ML-RPBE gives the (010) Zr$_{5}$Pt$_{2}$Pb surface in Cmcm, no. 63 an adsorption energy of H by RPBE of -0.76 eV.

ML-RPBE gives the (0001) TiVInC surface in P6$_{3}$mc, no. 186 an adsorption energy of N by RPBE of -2.46 eV.

ML-BEEF-vdW, on RPBE's structures gives the (0001) Pd$_{7}$Sc$_{2}$Nb$_{12}$W$_{8}$Se$_{8}$S$_{32}$ surface in R3m, no. 160 an adsorption energy of OOH by BEEF-vdW of 4.35 eV.

ML-BEEF-vdW, on RPBE's structures gives the (100) ScTaSn surface in P4/nmm, no. 129 an adsorption energy of N by BEEF-vdW of -2.59 eV.

an ML model of the study of adsorption in HSE06 (starting from r2SCAN+rVV10's structures) gives the (010) Nd$_{2}$Ni$_{7}$P$_{4}$ surface in Pmn2$_{1}$, no. 31 an adsorption energy of O by HSE06 of -0.99 eV.

ML-RPBE predicts that the (20-1) surface of KHfS3 in C2/c has an adsorption energy of H by RPBE of 0.68 eV.

an ML model of the study of adsorption in HSE06 (starting from r2SCAN's structures) predicts that the (110) RbCrGeO$_{4}$ surface in P4/mcc, no. 124 has an adsorption energy of O by HSE06 of 2.00 eV.

ML-r²SCAN gives the (100) Ca$_{4}$B$_{6}$O$_{13}$ surface in I$\bar{4}$3m, no. 217 an adsorption energy of CO by r2SCAN of -0.65 eV.

ML-r²SCAN gives the (015) AgCa$_{2}$Te$_{3}$ surface in Immm, no. 71 an adsorption energy of H by r2SCAN of 0.07 eV.

ML-RPBE predicts that the (010) Ti$_{20}$Al$_{3}$Si$_{9}$ surface in Pm, no. 6 has an adsorption energy of S by RPBE of -3.38 eV.

ML-RPBE predicts that the (100) surface of Ti3W2In3 in Amm2 has an adsorption energy of H by RPBE of -0.60 eV.

ML-r²SCAN predicts that the (110) SrPdIn$_{3}$ surface in I4mm, no. 107 has an adsorption energy of Cl by r2SCAN of -1.96 eV.

ML-r²SCAN predicts that the (010) MnP-type rhodium monogermanide surface has an adsorption energy of O by r2SCAN of 0.73 eV.

ML-r²SCAN predicts that the (122) Ca$_{2}$IrCu surface in Amm2, no. 38 has an adsorption energy of OOH by r2SCAN of 1.52 eV.

ML-RPBE predicts that the (01$\bar{1}$2) Mn$_{2}$NbGa$_{3}$Mo$_{3}$C$_{3}$ surface in R$\bar{3}$m, no. 166 has an adsorption energy of N by RPBE of -0.48 eV.

ML-r²SCAN gives the (0001) Ca$_{3}$MnCo$_{8}$ surface in R3m, no. 160 an adsorption energy of O by r2SCAN of -1.52 eV.